Estimates, from a fitted model

# ML-estimated rigidity modulus [GPa]; ML-estimated thermal conductivity [W m⁻¹ K⁻¹]; ML-estimated hardness [GPa]
Ga2Ni: 43.9 73 4.4
SrIrF6: 21.9 1.59 3.3
YbO2: 69 5.8 9
Mg0.08Cd0.92 [Fm-3m]: 17.6 54 0.9
LaBe4Al: 69 23.8 9
Sc0.178La0.712Fe4Sb12.02: 58 1.69 4.5
Sr8Ga11.3Si10Ge24.7: 34.0 8.8 4.7
ZnTiIr2Si2: 89 3.16 9
PbSrV2O7: 26.6 1.51 3.9
Pr3Si5: 46.3 12.0 5.5
P2S3: 11.0 2.91 0.53
YBr2: 11.4 1.67 1.3
Rb2Mg6Cu3Sb2F30: 30.5 2.06 3.6
LiMnCrO4 [Pnma]: 59 3.24 8.0
Sc3GaN: 92 26.3 14
Be3Bi2: 28.2 7.1 2.1
La0.1Er0.9Cr0.83Fe0.17O3: 98 3.03 13
Fe2Si9Sn3Se14: 19.7 1.17 2.6
Eu2Mn3As3Rh10: 62 8.9 5.2
As0.7Sb0.3: 29.1 6.6 1.5
RbNa2Mn3P4BrO14: 33.3 1.59 3.6
BaEu3Fe5P8: 59 3.06 6.2
Rh0.98Au0.02: 142 138 1.0
Ti3GeSb2: 71 12.3 5.1